Estimates for ideal, clean interfaces

Ta3N5(110)/La(111) interface by ML-predicted r²SCAN+rVV10 (remark: this method failed its lab check) -> work of interfacial separation per unit area 2.22 J/m^2
PdCu3(100) (Pm-3m) grown on Cu2CdGeSe4(001) (I-42m) by ML-predicted r²SCAN+rVV10 (remark: this method failed a lab check: work of separation) -> interface separation energy 1.67 J/m^2
TlInSe2(100) (I4/mcm) grown on GaAs(111)A (F-43m) by ML-predicted r²SCAN+rVV10 -> interface separation energy 0.47 J/m^2
Ta2O5(111)/Au(111) interface by ML-predicted r²SCAN+rVV10 (remark: this method failed a lab check: a work of adhesion's change between two substrates) -> work of interfacial separation per unit area 0.5 J/m^2
CaMgC2O6(10-14) (R-3) grown on BeSiN2(010) (Pna2_1) by ML-predicted r²SCAN+rVV10 -> interface separation energy 0.78 J/m^2
Cmcm VB(010) on R-3m KLuS2(10-11) by ML-predicted r²SCAN+rVV10 (remark: this method failed a lab check: work of separation) -> interface separation energy 1.08 J/m^2
Ti2AlN(0001) (P6_3/mmc) grown on Ge2As2Te5(0001) (P-3m1) by ML-predicted r²SCAN+rVV10 (remark: this method failed a lab check: work of separation) -> interface separation energy 2.38 J/m^2
TiAlN2(001) (P4/mmm) [rock salt (100)] grown on CrB(010) (Cmcm) by ML-predicted r²SCAN+rVV10 -> interface separation energy 6.44 J/m^2
HfGe2(021) (Cmcm) grown on CuAl2(110) (I4/mcm) by ML-predicted r²SCAN+rVV10 -> interface separation energy 1.87 J/m^2
YSi2(11-20) (P6/mmm) grown on Ge4As2Te7(0001) (R-3m) by ML-predicted r²SCAN+rVV10 (remark: this method failed a lab check: work of separation) -> interface separation energy 0.6 J/m^2
PtIn2(111) (Fm-3m) grown on Ag2BaS2(0001) (P-3m1) by ML-predicted r²SCAN+rVV10 (remark: this method failed a lab check: work of separation) -> interface separation energy 1.42 J/m^2
LiTl(100) (Pm-3m) grown on LaSn3(111) (Pm-3m) by ML-predicted r²SCAN+rVV10 -> interface separation energy 1.15 J/m^2
WSi2(101) (I4/mmm) grown on Ga(111) (Cmce) by ML-predicted r²SCAN+rVV10 -> interface separation energy 2.28 J/m^2
ZrSi2(010) (Cmcm) grown on Ni2Si(001) (Pnma) by ML-predicted r²SCAN+rVV10 -> interface separation energy 4.2 J/m^2
NbIr(101) (P4/mmm) grown on NbGe2(0001) (P6_222) by ML-predicted r²SCAN+rVV10 -> interface separation energy 4.39 J/m^2
Cu3Al(100) (Pmmn) grown on MoC(11-20) (P-6m2) by ML-predicted r²SCAN+rVV10 -> interface separation energy 3.33 J/m^2